At the ML-DFT-r2SCAN level, a neutral Al vacancy in YCo2B2Al [P3m1] (Al-rich) shows an E<sub>form</sub> of 2.64 eV.
At the ML-DFT-r2SCAN level, a neutral Ge monovacancy in Y<sub>3</sub>Cu<sub>2</sub>Ge<sub>4</sub> [C2/m, monoclinic] (Ge-rich limit) shows an E<sub>form</sub> of 1.86 eV.